Compound	Functional	Remark	Valence-band edge of AlAs<sub>0.25</sub>Sb<sub>0.75</sub> above that of In<sub>0.1875</sub>Al<sub>0.75</sub>Ga<sub>0.0625</sub>As<sub>0.8125</sub>Sb<sub>0.1875</sub> [eV]
AlAs0.25Sb0.75/In0.1875Al0.75Ga0.0625As0.8125Sb0.1875 on GaSb(001)	ML-HSE06+SOC	this method failed a lab check	0.10